amorphous Al30Si19S51
functional: ML-r2SCAN+rVV10
remark: a learned potential made the glass
ΔE$_{form}$: -0.9 eV/atom